In0.3125Ga0.6875As/GaAs on In0.75Al0.25As(001)
functional: ML-HSE06 + SOC
remark: this method failed a lab check
conduction band step from the first layer to the second layer: 0.2 eV

KMgF<sub>3</sub> (100) [Pm-3m] on a NaErS<sub>2</sub> (0001) [R-3m] substrate
functional: ML-r²SCAN+rVV10 with HSE06 band edges
remark: 4f levels left out
valence band step from the substrate to the film: -4.4 eV

BeCa<sub>3</sub>Se<sub>4</sub> (P-43m, no. 215), antisite calcium on the selenium sublattice (Ca<sub>Se</sub>)
functional: ML-HSE06 hybrid DFT
remark: further charges may be stable
charge-state transition level (0/+) referenced to the VBM: 2.9 eV

Ge<sub>3</sub>VS<sub>8</sub>F<sub>48</sub>(001) surface (P-1, no. 2)
functional: ML-r²SCAN+rVV10
E<sub>surf</sub>: 0.1 J/m2

Ni<sub>71</sub>Ta<sub>29</sub> metallic glass
functional: ML-r2SCAN meta-GGA
remark: a learned potential made the glass; the modulus is about 15% above a fully relaxed glass's
Young's modulus E: 147 GPa

ZnSr<sub>2</sub>I<sub>6</sub>(12-2) surface (P2<sub>1</sub>/c, no. 14), from the bulk band edges
functional: ML-r2SCAN meta-GGA
ionization potential (IP): 6.5 eV

β-Ga<sub>1.75</sub>In<sub>0.25</sub>O<sub>3</sub>/β-Al<sub>1.25</sub>In<sub>0.25</sub>Ga<sub>0.5</sub>O<sub>3</sub> heterojunction on β-Al<sub>0.5</sub>Ga<sub>1.5</sub>O<sub>3</sub>(010)
functional: an ML model of a dielectric-dependent hybrid + SOC
remark: this method failed a lab check
valence band step from the second layer to the first layer: 0.1 eV

AlZn<sub>2</sub>Ni<sub>3</sub>(0001) surface (P-3m1, no. 164)
functional: ML-r²SCAN+rVV10
E<sub>surf</sub>: 2.1 J/m2

KNi2Se2 (I4/mmm), (112) surface
functional: ML-r2SCAN meta-GGA
work function: 4.0 eV

bcc chromium metal, Pd at infinite dilution
functional: ML-r2SCAN meta-GGA
solution energy relative to the elemental solute: 0.5 eV

Ta<sub>6</sub>NaSe<sub>2</sub>(001) surface (P4/mmm, no. 123)
functional: ML-RPBE
RPBE-calculated sulfur adsorption energy ΔE_S*: -0.3 eV

C<sub>31</sub>Fe<sub>58</sub>Ni<sub>11</sub> metallic glass
functional: ML-r2SCAN meta-GGA
remark: a learned potential made the glass
formation energy E<sub>f</sub>: 0.3 eV atom⁻¹